{"compound": "Cu (001) on a NaF (001) substrate", "method": "ML-r2SCAN+rVV10", "remark": "this method failed a lab check", "work of interfacial separation per unit area [J m⁻²]": 0.38}
{"compound": "Li-Pt-Zn compound Li5PtZn2", "space_group": "No. 65", "method": "ML-r²SCAN", "bulk modulus K [GPa]": 40.2}
{"compound": "ZnO (000-1) with a Pd2Ge overlayer", "method": "ML-r²SCAN", "interface energy [J m⁻²]": 1.47}
{"compound": "ScIr on Ge(110)", "method": "ML-r²SCAN", "interface energy [J m⁻²]": 0.57}
{"compound": "Sn (101)/monolayer PtSe2 junction", "method": "ML-r2SCAN+rVV10 with HSE06 band edges", "remark": "this method failed a lab check", "n-type Schottky barrier height [eV]": 0.73}
{"compound": "amorphous Zr53Bi19Hf15Si13 oxide", "method": "ML-r2SCAN+rVV10", "remark": "a learned potential made the glass", "modulus of elasticity [GPa]": 106}
{"compound": "MgMoO4 (magnesium molybdate)", "space_group": "No. 12", "system": "lithium substitutional on magnesium, at the allowed chemical potentials that minimize its formation energy", "method": "ML-r2SCAN with HSE06 band edges", "remark": "further charges may be stable", "E_form (E_F at midgap) [eV]": 0.62}
{"compound": "P41212 TeO2 (101)/R-3c Al2O3 (01-12) interface", "method": "ML-r2SCAN+rVV10 with HSE06 band edges", "valence band offset (film relative to the substrate) [eV]": 0.76}
{"compound": "Zr71Ni14Au7Si8 metallic glass (at.%)", "method": "ML-r²SCAN", "remark": "a learned potential made the glass", "dens. [g/cm3]": 7.31}
{"compound": "HfO2 with a Mn3Mo metal gate", "method": "ML-r²SCAN", "remark": "a learned potential made the glass; this method failed a lab check", "effective gate work function φ_m,eff [eV]": 3.97}
{"compound": "BiSI", "space_group": "Pnma", "system": "(210) surface", "method": "ML-r2SCAN+rVV10", "E_vac − E_VBM [eV]": 6.18}
{"compound": "Ta", "space_group": "Im-3m", "system": "dilute Ga solute", "method": "ML-r²SCAN", "impurity solution energy relative to its pure element [eV]": -0.40}